Machine-learning estimates, not calculations

crystal	space group	system	theory	result
Al2O3	-	mobile interstitial Y with charge +3, corundum	ML-r2SCAN	migration barrier 3.82 eV
GaN	P63mc	Br_N–V_N pair in the -1 charge state, wurtzite	ML-estimated r2SCAN	migration energy 4.25 eV
CaF2	-	Ge(i) in charge state +4, fluorite-type	ML-estimated r2SCAN	migration barrier 2.39 eV
C	Fd-3m	As migration by the vacancy mechanism, diamond-cubic, on C's site, paired with a vacancy of C, charge -1	ML-predicted r2SCAN	migration barrier 8.23 eV